{"formula": "a-C91Ti9 (density 2.289 g/cm³)", "xc": "ML-r²SCAN+rVV10", "remark": "a learned potential made the glass", "E-modulus [GPa]": 264}
{"formula": "amorphous 57BaO-23TiO2-12ZnO-8SiO2 (mol%)", "xc": "ML-r²SCAN+rVV10", "remark": "a learned potential made the glass", "E-modulus [GPa]": 50.8}
{"formula": "amorphous Zr77Si15P8 oxide", "xc": "ML-r²SCAN+rVV10", "remark": "a learned potential made the glass", "E-modulus [GPa]": 116}
{"formula": "amorphous Si51Al40B9 oxide", "xc": "ML-r²SCAN+rVV10", "remark": "a learned potential made the glass", "E-modulus [GPa]": 78}
{"formula": "amorphous Ti76P24", "xc": "ML-r2SCAN meta-GGA", "remark": "a learned potential made the glass; the modulus is about 15% above a fully relaxed glass's", "E-modulus [GPa]": 143}
{"formula": "amorphous 57.1Al2O3-31.9ZrO2-10.9La2O3 (mol%)", "xc": "ML-r²SCAN+rVV10", "remark": "a learned potential made the glass", "E-modulus [GPa]": 130}
{"formula": "amorphous Zn55Ge45 oxide", "xc": "ML-r²SCAN+rVV10", "remark": "a learned potential made the glass", "E-modulus [GPa]": 79}
{"formula": "a-Zr0.64Si0.23B0.07Y0.06O0.774N0.774", "xc": "ML-r²SCAN+rVV10", "remark": "a learned potential made the glass", "E-modulus [GPa]": 140}
{"formula": "amorphous Sb30Si7S36Te27", "xc": "ML-r²SCAN+rVV10", "remark": "a learned potential made the glass", "E-modulus [GPa]": 18.4}
{"formula": "amorphous Se19Si27In21La33", "xc": "ML-r²SCAN+rVV10", "remark": "a learned potential made the glass", "E-modulus [GPa]": 52.8}
{"formula": "a-C74Cu14Si6O6 (density 3.003 g/cm³)", "xc": "ML-r²SCAN+rVV10", "remark": "a learned potential made the glass", "E-modulus [GPa]": 420}
{"formula": "amorphous 46.3Sc2O3-38.9La2O3-14.8HfO2 (mol%)", "xc": "ML-r²SCAN+rVV10", "remark": "a learned potential made the glass", "E-modulus [GPa]": 108}
{"formula": "amorphous Ga22Sb41Se17Sn20", "xc": "ML-r²SCAN+rVV10", "remark": "a learned potential made the glass", "E-modulus [GPa]": 40.0}
{"formula": "amorphous 74MgO-26HfO2 (mol%)", "xc": "ML-r²SCAN+rVV10", "remark": "a learned potential made the glass", "E-modulus [GPa]": 134}
{"formula": "a-Cu36Zr22B28P14", "xc": "ML-r2SCAN meta-GGA", "remark": "a learned potential made the glass; the modulus is about 15% above a fully relaxed glass's", "E-modulus [GPa]": 143}
{"formula": "a-Si85B8Zr7", "xc": "ML-r2SCAN meta-GGA", "remark": "a learned potential made the glass; the modulus is about 15% above a fully relaxed glass's", "E-modulus [GPa]": 103}
{"formula": "a-La0.57B0.43O0.629N0.581", "xc": "ML-r²SCAN+rVV10", "remark": "a learned potential made the glass", "E-modulus [GPa]": 73}
{"formula": "Co67B24Al9 amorphous alloy", "xc": "ML-r2SCAN meta-GGA", "remark": "a learned potential made the glass; the modulus is about 15% above a fully relaxed glass's", "E-modulus [GPa]": 188}
{"formula": "amorphous 72.1ZrO2-9.3Nb2O5-18.6HfO2 (mol%)", "xc": "ML-r²SCAN+rVV10", "remark": "a learned potential made the glass", "E-modulus [GPa]": 132}
{"formula": "a-Co40Si24H36 (density 1.965 g/cm³)", "xc": "ML-r²SCAN+rVV10", "remark": "a learned potential made the glass", "E-modulus [GPa]": 128}
{"formula": "a-Nb0.61Sc0.39O1.926N0.123", "xc": "ML-r²SCAN+rVV10", "remark": "a learned potential made the glass", "E-modulus [GPa]": 103}
{"formula": "amorphous 64.6SiO2-22B2O3-13.4MgO (mol%)", "xc": "ML-r²SCAN+rVV10", "remark": "a learned potential made the glass", "E-modulus [GPa]": 51.5}
{"formula": "amorphous Ta75Ga16P9 oxide", "xc": "ML-r²SCAN+rVV10", "remark": "a learned potential made the glass", "E-modulus [GPa]": 83}
{"formula": "Nb8In81Lu11 amorphous alloy", "xc": "ML-r²SCAN+rVV10", "remark": "a learned potential made the glass", "E-modulus [GPa]": 49.5}